Estimates, from a fitted model

Columns: ML-estimated band gap E_g [eV]; ML-estimated melting point T_m [K]; ML-estimated atomic volume [Å^3]; ML-estimated Debye temperature [kelvin]; ML-estimated highest optical phonon frequency [cm⁻¹]
Ag0.05Na0.95OsO3, 0.06 1506 11.3 437 691
Y3Ge6N11, 3.26 1750 13.1 535 907
Sr2LiFe2N3, 0.72 1400 15.2 374 745
GdTe2CCd2Br3, 2.26 888 29 140 608
Ce0.01La0.99SeCl, 2.51 1589 26 260 236
FeCl2F, 2.51 605 20 238 514
Tl5AsCdPdS7, 1.42 789 26 153 402
Mg0.97Al1.9404In0.0396O4, 7.37 2250 9.4 837 786
BiOBr0.89I0.11, 2.26 885 21 163 489
NbGe2.85Si0.15Se4, 1.09 1029 24 222 375
K6Cd0.75Ca0.25O4, 2.90 1028 20 292 401
ZrLi4Te4, 2.08 1100 27 183 349
CaMnN3, 1.17 1237 12.5 457 1164
K2Cu3As2P2O12F4, 3.07 1006 13.5 333 1192
Si0.72Ge0.28, 1.03 1420 21 513 502
Lu0.94Tb0.06VO4 [I4_1/amd, tetragonal], 3.75 2045 12.9 408 906